- AlGaP (Al content 68.75%)/ZnMgS (Zn content 75%) heterojunction on Zn$_{0.5625}$Mg$_{0.4375}$S(001): ML-HSE06 + SOC (remark: this method failed a lab check) CBO (Zn$_{0.75}$Mg$_{0.25}$S relative to Al$_{0.6875}$Ga$_{0.3125}$P) 0.27 eV
- indium phosphide/AlGaSb (Al content 6.25%) heterojunction on In$_{0.4375}$Ga$_{0.5625}$As(110): ML-HSE06 + SOC (remark: this method failed a lab check) CBO (Al$_{0.0625}$Ga$_{0.9375}$Sb relative to InP) 0.33 eV
- AlAs$_{0.125}$P$_{0.75}$Sb$_{0.125}$/In$_{0.8125}$Al$_{0.1875}$As$_{0.75}$P$_{0.25}$ heterojunction on InP(001): ML-HSE06 + SOC (remark: this method failed a lab check) CBO (In$_{0.8125}$Al$_{0.1875}$As$_{0.75}$P$_{0.25}$ relative to AlAs$_{0.125}$P$_{0.75}$Sb$_{0.125}$) -0.11 eV
- In0.5625Ga0.4375As0.3125Sb0.6875/In0.625Al0.375P0.6875Sb0.3125 on InAs(001): ML-HSE06 + SOC (remark: this method failed a lab check) CBO (In$_{0.625}$Al$_{0.375}$P$_{0.6875}$Sb$_{0.3125}$ relative to In$_{0.5625}$Ga$_{0.4375}$As$_{0.3125}$Sb$_{0.6875}$) 0.38 eV
- CdMgTe (Cd content 12.5%)/CdSTe (Te content 87.5%) heterojunction on CdTe(001): ML-HSE06 + SOC (remark: this method failed a lab check) CBO (CdS$_{0.125}$Te$_{0.875}$ relative to Cd$_{0.125}$Mg$_{0.875}$Te) -1.03 eV
- AlAsSb (Sb content 43.75%)/In$_{0.25}$Al$_{0.75}$As$_{0.75}$Sb$_{0.25}$ heterojunction on InAs(001): ML-HSE06 + SOC (remark: this method failed a lab check) CBO (In$_{0.25}$Al$_{0.75}$As$_{0.75}$Sb$_{0.25}$ relative to AlAs$_{0.5625}$Sb$_{0.4375}$) -0.02 eV
- InP/In0.875Ga0.125As0.625P0.375 on In0.5625Al0.4375As(110): ML-HSE06 + SOC (remark: this method failed a lab check) CBO (In$_{0.875}$Ga$_{0.125}$As$_{0.625}$P$_{0.375}$ relative to InP) -0.24 eV
- GaAsP (P content 12.5%)/ZnMgSe (Zn content 68.75%) heterojunction on Ge(001): ML-HSE06 + SOC (remark: this method failed a lab check) CBO (Zn$_{0.6875}$Mg$_{0.3125}$Se relative to GaAs$_{0.875}$P$_{0.125}$) 0.10 eV
- gallium antimonide/CdSSe (Se content 68.75%) heterojunction on InAs(001): ML-HSE06 + SOC (remark: this method failed a lab check) CBO (CdS$_{0.3125}$Se$_{0.6875}$ relative to GaSb) -0.66 eV
- InGaAs (In content 43.75%)/InGaP (In content 93.75%) heterojunction on AlAs$_{0.4375}$Sb$_{0.5625}$(110): ML-HSE06 + SOC (remark: this method failed a lab check) CBO (In$_{0.9375}$Ga$_{0.0625}$P relative to In$_{0.4375}$Ga$_{0.5625}$As) 0.31 eV
- gallium antimonide/Hg$_{0.25}$Zn$_{0.75}$S$_{0.0625}$Se$_{0.9375}$ heterojunction on InP(001): ML-HSE06 + SOC (remark: this method failed a lab check) CBO (Hg$_{0.25}$Zn$_{0.75}$S$_{0.0625}$Se$_{0.9375}$ relative to GaSb) -0.71 eV
- Sn0.4375Ge0.5625/Si0.03125Ge0.96875 on Si0.25Ge0.75(001): ML-HSE06 + SOC (remark: this method failed a lab check) CBO (Si$_{0.03125}$Ge$_{0.96875}$ relative to Sn$_{0.4375}$Ge$_{0.5625}$) 0.19 eV
- GaAs$_{0.5}$P$_{0.4375}$Sb$_{0.0625}$/In$_{0.25}$Al$_{0.625}$Ga$_{0.125}$As heterojunction on GaAs(001): ML-HSE06 + SOC (remark: this method failed a lab check) CBO (In$_{0.25}$Al$_{0.625}$Ga$_{0.125}$As relative to GaAs$_{0.5}$P$_{0.4375}$Sb$_{0.0625}$) 0.04 eV
- GaAs/Cd0.125Mg0.875Se on In0.125Ga0.875As(001): ML-HSE06 + SOC (remark: this method failed a lab check) CBO (Cd$_{0.125}$Mg$_{0.875}$Se relative to GaAs) 0.34 eV
- In0.625Ga0.375As0.6875P0.3125/InAs0.0625P0.9375 on InP(001): ML-HSE06 + SOC (remark: this method failed a lab check) CBO (InAs$_{0.0625}$P$_{0.9375}$ relative to In$_{0.625}$Ga$_{0.375}$As$_{0.6875}$P$_{0.3125}$) 0.20 eV
- In$_{0.25}$Ga$_{0.75}$As$_{0.625}$Sb$_{0.375}$/cadmium telluride heterojunction on ZnTe(001): ML-HSE06 + SOC (remark: this method failed a lab check) CBO (CdTe relative to In$_{0.25}$Ga$_{0.75}$As$_{0.625}$Sb$_{0.375}$) 0.68 eV
- InAsP (P content 75%)/AlPSb (Sb content 75%) heterojunction on GaP$_{0.125}$Sb$_{0.875}$(001): ML-HSE06 + SOC (remark: this method failed a lab check) CBO (AlP$_{0.25}$Sb$_{0.75}$ relative to InAs$_{0.25}$P$_{0.75}$) 0.74 eV
- In$_{0.75}$Al$_{0.1875}$Ga$_{0.0625}$As/AlAsSb (Sb content 37.5%) heterojunction on Zn$_{0.3125}$Cd$_{0.6875}$Se(001): ML-HSE06 + SOC (remark: this method failed a lab check) CBO (AlAs$_{0.625}$Sb$_{0.375}$ relative to In$_{0.75}$Al$_{0.1875}$Ga$_{0.0625}$As) 0.74 eV
- ZnSTe (Te content 81.25%)/In$_{0.375}$Ga$_{0.625}$P$_{0.375}$Sb$_{0.625}$ heterojunction on InP(001): ML-HSE06 + SOC (remark: this method failed a lab check) CBO (In$_{0.375}$Ga$_{0.625}$P$_{0.375}$Sb$_{0.625}$ relative to ZnS$_{0.1875}$Te$_{0.8125}$) -0.56 eV
- InGaAs (In content 31.25%)/SiGe (Ge content 50%) heterojunction on Ge(110): ML-HSE06 + SOC (remark: this method failed a lab check) CBO (Si$_{0.5}$Ge$_{0.5}$ relative to In$_{0.3125}$Ga$_{0.6875}$As) 0.10 eV
- indium arsenide/In$_{0.25}$Al$_{0.25}$Ga$_{0.5}$As$_{0.5625}$Sb$_{0.4375}$ heterojunction on InAs$_{0.8125}$Sb$_{0.1875}$(001): ML-HSE06 + SOC (remark: this method failed a lab check) CBO (In$_{0.25}$Al$_{0.25}$Ga$_{0.5}$As$_{0.5625}$Sb$_{0.4375}$ relative to InAs) 0.58 eV
- In$_{0.125}$Ga$_{0.875}$P$_{0.75}$Sb$_{0.25}$/indium arsenide heterojunction on In$_{0.25}$Al$_{0.75}$As(001): ML-HSE06 + SOC (remark: this method failed a lab check) CBO (InAs relative to In$_{0.125}$Ga$_{0.875}$P$_{0.75}$Sb$_{0.25}$) -0.82 eV
- In0.0625Al0.0625Ga0.875As0.625P0.3125Sb0.0625/Al0.6875Ga0.3125As0.625P0.375 on GaAs(001): ML-HSE06 + SOC (remark: this method failed a lab check) CBO (Al$_{0.6875}$Ga$_{0.3125}$As$_{0.625}$P$_{0.375}$ relative to In$_{0.0625}$Al$_{0.0625}$Ga$_{0.875}$As$_{0.625}$P$_{0.3125}$Sb$_{0.0625}$) -0.03 eV
- In$_{0.0625}$Al$_{0.75}$Ga$_{0.1875}$As/aluminum arsenide heterojunction on In$_{0.875}$Al$_{0.125}$As(110): ML-HSE06 + SOC (remark: this method failed a lab check) CBO (AlAs relative to In$_{0.0625}$Al$_{0.75}$Ga$_{0.1875}$As) 0.10 eV
- In$_{0.9375}$Ga$_{0.0625}$P$_{0.5}$Sb$_{0.5}$/Hg$_{0.4375}$Zn$_{0.25}$Mg$_{0.3125}$S$_{0.6875}$Te$_{0.3125}$ heterojunction on AlAs$_{0.625}$Sb$_{0.375}$(001): ML-HSE06 + SOC (remark: this method failed a lab check) CBO (Hg$_{0.4375}$Zn$_{0.25}$Mg$_{0.3125}$S$_{0.6875}$Te$_{0.3125}$ relative to In$_{0.9375}$Ga$_{0.0625}$P$_{0.5}$Sb$_{0.5}$) -0.28 eV
- Al0.1875Ga0.8125As0.0625P0.9375/Al0.1875Ga0.8125As on GaAs(001): ML-HSE06 + SOC (remark: this method failed a lab check) CBO (Al$_{0.1875}$Ga$_{0.8125}$As relative to Al$_{0.1875}$Ga$_{0.8125}$As$_{0.0625}$P$_{0.9375}$) 0.12 eV
- SiSn (Sn content 3.125%)/GeSn (Sn content 12.5%) heterojunction on Si$_{0.25}$Ge$_{0.75}$(001): ML-HSE06 + SOC (remark: this method failed a lab check) CBO (Ge$_{0.875}$Sn$_{0.125}$ relative to Si$_{0.96875}$Sn$_{0.03125}$) 0.57 eV
- In$_{0.25}$Ga$_{0.75}$As$_{0.875}$Sb$_{0.125}$/ZnMgS (Zn content 25%) heterojunction on GaAs(110): ML-HSE06 + SOC (remark: this method failed a lab check) CBO (Zn$_{0.25}$Mg$_{0.75}$S relative to In$_{0.25}$Ga$_{0.75}$As$_{0.875}$Sb$_{0.125}$) 0.57 eV
- Al$_{0.8125}$Ga$_{0.1875}$As$_{0.375}$Sb$_{0.625}$/InGaAs (In content 25%) heterojunction on InP(001): ML-HSE06 + SOC (remark: this method failed a lab check) CBO (In$_{0.25}$Ga$_{0.75}$As relative to Al$_{0.8125}$Ga$_{0.1875}$As$_{0.375}$Sb$_{0.625}$) -0.89 eV
- Hg$_{0.375}$Cd$_{0.625}$Se$_{0.5625}$Te$_{0.4375}$/CdMgTe (Cd content 93.75%) heterojunction on Cd$_{0.0625}$Mg$_{0.9375}$Te(001): ML-HSE06 + SOC (remark: this method failed a lab check) CBO (Cd$_{0.9375}$Mg$_{0.0625}$Te relative to Hg$_{0.375}$Cd$_{0.625}$Se$_{0.5625}$Te$_{0.4375}$) 0.92 eV
- AlGaAs (Al content 93.75%)/AlAsP (P content 43.75%) heterojunction on InP(001): ML-HSE06 + SOC (remark: this method failed a lab check) CBO (AlAs$_{0.5625}$P$_{0.4375}$ relative to Al$_{0.9375}$Ga$_{0.0625}$As) -0.22 eV
- InGaAs (In content 93.75%)/Al$_{0.5625}$Ga$_{0.4375}$As$_{0.75}$P$_{0.25}$ heterojunction on GaAs(110): ML-HSE06 + SOC (remark: this method failed a lab check) CBO (Al$_{0.5625}$Ga$_{0.4375}$As$_{0.75}$P$_{0.25}$ relative to In$_{0.9375}$Ga$_{0.0625}$As) 0.83 eV